Estimates, from a fitted model

Columns: ML-estimated total thermal conductivity [W/mK]; ML-estimated Debye temperature [kelvin]; ML-estimated shear modulus [GPa]
CsAsS2, 0.98 141 6.6
Ni3S, 11.8 352 56
Cu3NbS3.52Se0.48, 2.85 288 26.4
FeSn3Pb3Se7, 0.498 170 19.0
CaCd2Sb1.92Bi0.08, 1.59 205 20.6
Sm3TaO7, 1.18 421 79
LaCd4As12, 1.03 228 25.8
CsGdW2O8, 2.52 282 34.6